A neutral Co vacancy in Y2CoAl4Ge2 (space group I4/mmm) (Co-rich) was studied in ML-DFT (r2SCAN), where its defect formation enthalpy ΔH_f equals 3.18 eV.

Sc₄Bi₃Se (space group I4/mmm, no. 139) was studied in ML-DFT (r2SCAN), where its intrinsic resistivity at 300 K equals 33.5 μΩ cm.

Within ML-r²SCAN+rVV10, Y₂Sc₆Al₃GaS₁₈ (space group P1̄, no. 2) is found to have a predicted E_gap of 2.01 eV.

Within ML-r²SCAN and r²SCAN+rVV10, LiRa₂BiSe (space group Imm2, no. 44) is found to have a high-frequency dielectric constant ε_∞ of 7.40.

Within ML-r²SCAN+rVV10, Cu₆I₁₃F (space group C222₁, no. 20) is found to have a G-modulus of 6.5 GPa.

Within ML-r²SCAN+rVV10, C₁₅H₁₁BrN₂O (space group P1̄, no. 2) is found to have a valence-band hole effective mass of 7.4 m_0.

the B-type pentoxide-type Nb₂O₅(111)/TiAl(101) interface was studied in ML-r²SCAN+rVV10 with HSE06 band edges, where its Schottky barrier height for electrons equals 0.26 eV.

Li₂Ti₂VBr₈Cl₆ (space group Cc, no. 9) was studied in ML-r²SCAN+rVV10, averaged at 300 K, where its average hole effective mass equals 4.3 m_0.